Calculated results with some random noise added

approximate HSE06 run on 4H-SiC, pair made of N incorporated on the C sublattice and P incorporated on the C sublattice finished: pair binding energy ((N_C-P_C)^1+ from N_C^1+ + P_C^1+ + e⁻, energy released on pairing) = -0.22 eV
approximate HSE06 run on HfZrO4 (space group Pc), Al on Hf's site next to Si on Hf's site, an ordered alloy (remark: the host may rearrange around Al_Hf–Si_Hf(+1)) finished: pair binding energy ((Al_Hf-Si_Hf)^1+ from Al_Hf^0 + Si_Hf^1+, energy released on pairing) = 0.85 eV
approximate HSE06 run on monoclinic HfO2 (space group P21/c, #14), pair made of Ca incorporated on the Hf sublattice and the H interstitial (remark: the host may rearrange around Ca_Hf(0)) finished: pair binding energy (neutral pair from neutral constituents, energy released on pairing) = 4.09 eV
approximate HSE06 run on monoclinic ZrO2 (space group P21/c, #14), pair made of N incorporated on the O sublattice and the H interstitial finished: pair binding energy ((N_O-H_i)^0 from N_O^1- + H_i^1+, energy released on pairing) = 1.12 eV